Estimated by a model fitted to DFT

{"formula": "FeCo(110)/tetragonal PbTiO3(100)", "xc": "ML-estimated r2SCAN+rVV10", "remark": "this method failed a lab check: work of separation", "work of separation [J m-2]": 1.64}
{"formula": "Mg(10-11)/RbO(001)", "xc": "ML-estimated r2SCAN+rVV10", "remark": "this method failed a lab check: work of separation", "work of separation [J m-2]": 0.23}
{"formula": "TaSb2(20-1)/BaGeO3(001)", "xc": "ML-estimated r2SCAN+rVV10", "remark": "this method failed a lab check: work of separation", "work of separation [J m-2]": 0.44}
{"formula": "interface between Pt(111) and LiAlO2(100) (γ-LiAlO2 structure)", "xc": "ML-estimated r2SCAN+rVV10", "remark": "this method failed a lab check: a work of adhesion's change between two substrates", "work of separation [J m-2]": 0.65}
{"formula": "Ti5Si4(001)/TiC(100)", "xc": "ML-estimated r2SCAN+rVV10", "work of separation [J m-2]": 3.03}
{"formula": "LaCu2(10-11)/Zr(0001)", "xc": "ML-estimated r2SCAN+rVV10", "work of separation [J m-2]": 2.73}
{"formula": "CrO2(110)/CaNb2O4(100)", "xc": "ML-estimated r2SCAN+rVV10", "remark": "this method failed a lab check: work of separation", "work of separation [J m-2]": 2.54}
{"formula": "W2C(101)/LaRh(010)", "xc": "ML-estimated r2SCAN+rVV10", "work of separation [J m-2]": 2.95}
{"formula": "F-43m ZnTe(100) on P-3m1 Rb2PtC2(10-10)", "xc": "ML-estimated r2SCAN+rVV10", "work of separation [J m-2]": 0.35}
{"formula": "Cr3C2(001)/AgAlSe2(101)", "xc": "ML-estimated r2SCAN+rVV10", "remark": "this method failed a lab check: work of separation", "work of separation [J m-2]": 2.14}
{"formula": "In(001)/Fe3Al(110)", "xc": "ML-estimated r2SCAN+rVV10", "work of separation [J m-2]": 2.22}
{"formula": "SrZnO2(101)/Ga2Se3(010)", "xc": "ML-estimated r2SCAN+rVV10", "work of separation [J m-2]": 0.87}